Machine-learning estimates, not calculations

[ML-predicted HSE06] cubic yttrium oxide [Ia-3, No. 206], phosphorus on the oxygen site complexed with hydrogen at an interstitial site (remark: shallow levels aren't counted): transition level above valence band (+6/+4) = 1.39 eV